Provenance: each value below was estimated by a machine-learned model emulating the named method, and none was calculated or measured. Some random noise has been added.

If estimated HSE06 hybrid DFT is used for a dopant-vacancy complex of composition Te4V in diamond-cubic Ge (Fd-3m) with one Li atom in an interstitial position attached, the resulting trap binding energy (last interstitial only, all species neutral, positive if trapped) is about 0.7 eV.
Within the estimated HSE06 hybrid DFT approximation, the overall binding energy for the vacancy-dopant cluster Be2In2V in α-germanium (remark: all defects neutral) takes the value 3.44 eV.
With estimated HSE06 hybrid DFT, the capture energy (drop in energy on adding one neutral interstitial to the neutral cluster) for the complex formed when Pd at an interstitial site joins the vacancy-centred Mg4V cluster in diamond cubic Si is 2.8 eV.
Estimated HSE06 hybrid DFT puts the E_bind (energy cost of separating the pair) for neutral defects for Au on Ge's site next to Ba on Ge's site in diamond-cubic Ge (Fd-3m) at about 1.72 eV.
With estimated HSE06 hybrid DFT, the binding energy (energy released on pairing) for neutral pair from neutral constituents for the Ta–As complex (Ta(i)–As(Ge)) in diamond-cubic germanium is 0.5 eV.
In this work, the binding energy of the complex for neutral defects (energy cost of separating the pair) for fluorine at a substitutional site next to lanthanum at a substitutional site in Si at the estimated HSE06 hybrid DFT level is about 4.1 eV.
The table lists the estimated HSE06 hybrid DFT stepwise interstitial binding energy for an extra O atom between lattice sites bound to a vacant site bordered by two Be in substitutional positions in germanium (remark: all defects neutral) as 2.8 eV.
Estimated HSE06 hybrid DFT puts the binding energy for neutral defects (positive if bound) for a pair made of C at a substitutional site and Pt at a substitutional site (C$_{Si}$–Pt$_{Si}$) in Si (elemental silicon) at 0.1 eV.
Property: binding energy E$_b$ for neutral defects (isolated defects minus complex); system: a S–Br defect pair ($\mathrm{S_{i}}$–$\mathrm{Br_{Si}}$) in zinc-blende Si$_{0.5}$Ge$_{0.5}$ (ordered alloy phase); estimated HSE06 hybrid DFT value: 1.93 eV.
